## Li3Ru (space group #194)
ML-r²SCAN results
bulk modulus: 44.2 GPa

## amorphous Zn72Al22Sn6 oxide
ML-r²SCAN+rVV10 results
remark: a learned potential made the glass
Young's modulus: 102 GPa

## RbK2BeH5 (space group #140)
ML-r²SCAN results
hole mass: 1.54 m_e

## AlSb0.4375As0.5625/GaSb0.375As0.625 heterojunction, strained to InP (001)
ML-HSE06+SOC results
remark: this method failed a lab check
electron barrier from the first layer into the second: -0.45 eV

## K3DyAs2S8 (space group #15), beryllium at an interstitial site (Be_i)
an ML model of the study of a defect (r²SCAN+rVV10, against HSE06's band edges) results
remark: further charges may be stable
defect's formation energy in mid-gap, under the growth that favours it: 2.15 eV

## HfSe2O6 (space group Cmm2)
ML-r²SCAN results
mean electron effective mass: 1.46 electron masses

## hafnium (space group #194), dilute Zr dopant
ML-r²SCAN results
heat of solution from its element: 0.12 eV

## double perovskite Sr2YSbO6, tin-on-antimony substitution (SnSb)
ML-HSE results
remark: further charges may be stable
transition level above valence band (0/-1): 0.80 eV

## Na2PdF6 (space group P42/mnm)
ML-r²SCAN results
remark: without LO-TO splitting
highest zone-center phonon frequency: 608 cm⁻¹

## ScReN4 (space group #2), neutral nitrogen vacancy (VN), under nitrogen-rich conditions
ML-r²SCAN results
formation energy: 0.47 eV

## Ca9Ga2Si15N28 (space group #19)
ML-HSE results
estimated band gap: 4.54 eV

## La10Se19 (space group #86), arsenic-on-selenium substitution (AsSe)
ML-DD-RSH-CAM results
remark: further charges may be stable
transition level above valence band (+1/0): 0.09 eV

## (0 1 0) Zn2OTe surface (space group #59)
ML-r²SCAN results
ionization potential: 5.12 eV

## Ba2TiMoO6 (space group #139)
ML-r²SCAN+U results
estimated band gap: 0.60 eV

## (10-14) MgGa2N2 surface (space group #166), from the bulk band edges
ML-HSE results
ionization potential: 4.08 eV

## Sc9Sn2Ge15 (space group P-3)
ML-r²SCAN results
remark: without LO-TO splitting
highest zone-center phonon frequency: 271 cm⁻¹

## In0.4375Ga0.5625As0.75P0.25/In0.625Ga0.375As on InP(001)
ML-HSE06+SOC results
remark: this method failed a lab check
hole barrier from the first layer into the second: -0.06 eV

## ScNb3O6 (space group #1)
ML-r²SCAN+U and HSE06 results
static dielectric constant: 15.0

## amorphous Al79Sr21 oxide
ML-r²SCAN+rVV10 results
remark: a learned potential made the glass
Young's modulus: 107 GPa

## amorphous Sr38As36Al21Sc5 oxynitride with 30% N
ML-r²SCAN results
remark: a learned potential made the glass
formation energy: -2.27 eV/atom

## Fm-3m BaS(100)/I-42d CuAlS2(101) heterostructure, fit 2
ML-r²SCAN+rVV10 with HSE06 band edges results
valence offset (film less substrate): -0.17 eV

## amorphous Si34.2B2.2O47.7N15.9
ML-r²SCAN+rVV10 results
remark: a learned potential made the glass
Young's modulus: 100 GPa

## MgAlPdCu (space group #216)
ML-r²SCAN results
formation energy: -0.49 eV per atom

## ThNBr (space group P4/nmm), S on N's site
ML-HSE results
remark: further charges may be stable
transition level above valence band (+1/0): 3.68 eV